amorphous Al2O3 covered by crystalline Hf3AlN4 by ML-r²SCAN (remark: a learned potential made the glass; this method failed a lab check) => effective work function 4.51 eV
amorphous ZrO2 covered by crystalline W3ZrC4, with 7 interfacial O atoms per nm² by ML-r²SCAN (remark: a learned potential made the glass; this method failed a lab check) => effective work function 4.02 eV
amorphous SiO2 covered by CrPd by ML-r²SCAN (remark: a learned potential made the glass; this method failed a lab check) => effective work function 4.41 eV
amorphous ZrO2 covered by Mo3Cd by ML-r²SCAN (remark: a learned potential made the glass; this method failed a lab check) => effective work function 3.95 eV
amorphous HfSiO4 covered by W3Pt by ML-r²SCAN (remark: a learned potential made the glass; this method failed a lab check) => effective work function 4.46 eV
amorphous ZrO2 covered by Zr3Ta, with 2 interfacial O atoms per nm² by ML-r²SCAN (remark: a learned potential made the glass; this method failed a lab check) => effective work function 3.66 eV
amorphous ZrO2 covered by HfFe by ML-r²SCAN (remark: a learned potential made the glass; this method failed a lab check) => effective work function 3.77 eV
amorphous HfSiO4 covered by AlPb by ML-r²SCAN (remark: a learned potential made the glass; this method failed a lab check) => effective work function 4.09 eV
crystalline Nb3Pt on amorphous Al2O3 by ML-r²SCAN (remark: a learned potential made the glass; this method failed a lab check) => effective work function 4.15 eV
BiTi on amorphous SiO2 by ML-r²SCAN (remark: a learned potential made the glass; this method failed a lab check) => effective work function 4.24 eV
PtW on amorphous HfO2 by ML-r²SCAN (remark: a learned potential made the glass; this method failed a lab check) => effective work function 4.39 eV
amorphous HfSiO4 covered by BiPt, with 7 interfacial O atoms per nm² by ML-r²SCAN (remark: a learned potential made the glass; this method failed a lab check) => effective work function 5.33 eV
amorphous Al2O3 covered by crystalline Zr3AlC4 by ML-r²SCAN (remark: a learned potential made the glass; this method failed a lab check) => effective work function 3.54 eV
amorphous ZrO2 covered by crystalline Ru3W by ML-r²SCAN (remark: a learned potential made the glass; this method failed a lab check) => effective work function 4.28 eV
amorphous SiO2 covered by crystalline ZrN by ML-r²SCAN (remark: a learned potential made the glass; this method failed a lab check) => effective work function 3.12 eV
amorphous HfO2 covered by crystalline Sc3Al, with 7 interfacial O atoms per nm² by ML-r²SCAN (remark: a learned potential made the glass; this method failed a lab check) => effective work function 3.38 eV
amorphous ZrO2 covered by Ta3In, with 2 interfacial O atoms per nm² by ML-r²SCAN (remark: a learned potential made the glass; this method failed a lab check) => effective work function 3.93 eV
amorphous ZrO2 covered by Zr, with 4.5 interfacial O atoms per nm² by ML-r²SCAN (remark: a learned potential made the glass; this method failed a lab check) => effective work function 3.54 eV
amorphous HfO2 covered by LaZn, with 4.5 interfacial O atoms per nm² by ML-r²SCAN (remark: a learned potential made the glass; this method failed a lab check) => effective work function 3.43 eV
amorphous Al2O3 covered by Ta3W by ML-r²SCAN (remark: a learned potential made the glass; this method failed a lab check) => effective work function 3.89 eV
amorphous ZrO2 covered by crystalline Ta3ZrC4 by ML-r²SCAN (remark: a learned potential made the glass; this method failed a lab check) => effective work function 3.86 eV
amorphous ZrO2 covered by crystalline V3HfN4 by ML-r²SCAN (remark: a learned potential made the glass; this method failed a lab check) => effective work function 3.66 eV
amorphous ZrO2 covered by Ru3W, with 4.5 interfacial O atoms per nm² by ML-r²SCAN (remark: a learned potential made the glass; this method failed a lab check) => effective work function 4.65 eV
amorphous ZrO2 covered by W3Bi, with 7 interfacial O atoms per nm² by ML-r²SCAN (remark: a learned potential made the glass; this method failed a lab check) => effective work function 4.56 eV
Ir3Cd on amorphous Al2O3 by ML-r²SCAN (remark: a learned potential made the glass; this method failed a lab check) => effective work function 4.29 eV
MoAg on amorphous HfSiO4 by ML-r²SCAN (remark: a learned potential made the glass; this method failed a lab check) => effective work function 4.08 eV
CoRu on amorphous SiO2 by ML-r²SCAN (remark: a learned potential made the glass; this method failed a lab check) => effective work function 4.39 eV
SbTa on amorphous Al2O3 by ML-r²SCAN (remark: a learned potential made the glass; this method failed a lab check) => effective work function 4.70 eV
amorphous ZrO2 covered by crystalline Hf3MoC4 by ML-r²SCAN (remark: a learned potential made the glass; this method failed a lab check) => effective work function 4.01 eV
amorphous HfO2 covered by CoPt by ML-r²SCAN (remark: a learned potential made the glass; this method failed a lab check) => effective work function 4.81 eV
Pt3Y on amorphous Al2O3 with 7 O/nm² between them by ML-r²SCAN (remark: a learned potential made the glass; this method failed a lab check) => effective work function 5.46 eV
amorphous HfSiO4 covered by Co3Rh by ML-r²SCAN (remark: a learned potential made the glass; this method failed a lab check) => effective work function 4.63 eV